Rough figures, taken from calculations and perturbed at random

β-Ga₂O₃ [#12], Sn-vacancy pair (Sn(Ga)–v(O)) by approximate HSE => binding energy (positive if they attract) (between neutral defects) 0.24 eV
β-Si₃N₄, O-Si pair (O(N)–Si(N)) by approximate HSE (remark: the host may rearrange around O_N(-1)) => binding energy (positive if they attract) (O_N(-1) + Si_N(-1) → O_N–Si_N(-2)) 0.4 eV
3C-SiC [#216], C-P pair (C(Si)–P(Si)) by approximate HSE => binding energy (positive if they attract) (C_Si(0) + P_Si(+1) → C_Si–P_Si(+1)) 0.26 eV
monoclinic HfO₂ [#14], F-In pair (F(O)–In(Hf)) by approximate HSE => binding energy (positive if they attract) (between neutral defects) 5.31 eV
MgO [#225], N-Ti pair (N(O)–Ti(Mg)) by approximate HSE => binding energy (positive if they attract) (Fermi level at the conduction band's bottom) 0.21 eV
rhombohedral LaAlO3 [R-3c], Ca on La's site next to Hf on Al's site by approximate HSE => binding energy (positive if they attract) (Ca_La(-1) + Hf_Al(+1) → Ca_La–Hf_Al(0)) -0.22 eV
alpha-Al₂O₃, Mg-N pair (Mg(Al)–N(O)) by approximate HSE => binding energy (positive if they attract) (Mg_Al(-1) + N_O(+2) → Mg_Al–N_O(+1)) 1.38 eV
wurtzite GaN [P63mc], In on Ga's site next to O on N's site by approximate HSE => binding energy (positive if they attract) (Fermi level at the valence band's top) 0.03 eV
hexagonal BN, Be-C pair (Be(B)–C(B)) by approximate HSE => binding energy (positive if they attract) (Be_B(-1) + C_B(0) → Be_B–C_B(-1)) -0.07 eV
low quartz (SiO₂), Al-vacancy pair (Al(Si)–v(O)) by approximate HSE => binding energy (positive if they attract) (Fermi level at the conduction band's bottom) 0.16 eV
zinc-blende GaAs [F-43m], Zn on Ga's site next to interstitial Li by approximate HSE => binding energy (positive if they attract) (Zn_Ga(-1) + Li_i(+1) → Zn_Ga–Li_i(0)) 0.4 eV
zinc-blende Si₀.₅Ge₀.₅ [#216], Ga-H pair (Ga(Si)–Hᵢ), chemically ordered alloy by approximate HSE => binding energy (positive if they attract) (Fermi level at the conduction band's bottom) -0.56 eV
cassiterite (SnO₂), Ta-Zn pair (Ta(Sn)–Zn(Sn)) by approximate HSE => binding energy (positive if they attract) (between neutral defects) 2.83 eV
cubic In₂O₃, Hf-vacancy pair (Hf(In)–v(O)) by approximate HSE => binding energy (positive if they attract) (Hf_In(+1) + v_O(+1) → Hf_In–v_O(+2)) -0.56 eV
hexagonal La2O3 [P-3m1], Y on La's site next to Zr on La's site by approximate HSE => binding energy (positive if they attract) (Fermi level at mid-gap) -0.2 eV
ordered Hf₀.₅Zr₀.₅O₂ [#7], W-vacancy pair (W(Hf)–v(Hf)), chemically ordered alloy by approximate HSE (remark: some electrons of W_Hf–v_Hf(-7) may be the host's own; W_Hf–v_Hf(-7) may not be converged; W_Hf–v_Hf can rearrange into a lower defect; some electrons of W_Hf(-6) may be the host's own; W_Hf(-6) may not be converged; the host may rearrange around W_Hf(-6); v_Hf can rearrange into a lower defect; a level of W_Hf–v_Hf may be missing) => binding energy (positive if they attract) (Fermi level at the conduction band's bottom) -1.41 eV
diamond cubic Si [#227], Sn-Zn pair (Sn(Si)–Zn(Si)) by approximate HSE => binding energy (positive if they attract) (Fermi level at the conduction band's bottom) -0.13 eV
diamond-cubic Ge [Fd-3m], Al on Ge's site next to C on Ge's site by approximate HSE => binding energy (positive if they attract) (between neutral defects) 0.71 eV
bixbyite Sc₂O₃, Mg-vacancy pair (Mg(Sc)–v(O)) by approximate HSE => binding energy (positive if they attract) (between neutral defects) 4.07 eV
wurtzite AlN, O-Si pair (O(N)–Si(Al)) by approximate HSE => binding energy (positive if they attract) (O_N(-1) + Si_Al(+1) + e⁻ → O_N–Si_Al(-1)) 1.55 eV
monoclinic ZrO₂ [#14], Ta-H pair (Ta(Zr)–Hᵢ) by approximate HSE => binding energy (positive if they attract) (Ta_Zr(+1) + H_i(+1) → Ta_Zr–H_i(+2)) -0.29 eV
antiferrodistortive SrTiO₃, oxygen–titanium divacancy (v(O)–v(Ti)) by approximate HSE (remark: sensitive to the host's soft mode; the perfect host can distort, which the reference lacks; v_Ti can rearrange into a lower defect) => binding energy (positive if they attract) (v_O(+2) + v_Ti(-4) → v_O–v_Ti(-2)) 1.64 eV
anatase TiO₂ [#141], F-Mg pair (F(O)–Mg(Ti)) by approximate HSE => binding energy (positive if they attract) (F_O(+1) + Mg_Ti(-2) → F_O–Mg_Ti(-1)) 0.76 eV
ZnTe [#216], N-vacancy pair (N(Te)–v(Zn)) by approximate HSE (remark: N_Te–v_Zn can rearrange into a lower defect) => binding energy (positive if they attract) (between neutral defects) 0.13 eV